Surrogate-model predictions

At the estimated HSE06 level, the Cu monovacancy with Si at a site normally held by Cu as its nearest neighbour in cuprite Cu2O shows a neutral-state association energy of 2.09 eV.

According to estimated HSE06, the In-on-Mo substitution and Be occupying one Mo site side by side in 2H-MoS2 (P63/mmc) (remark: shallow levels aren't counted) has a thermodynamic charge transition level (-2/-3) from the valence band of 1 eV.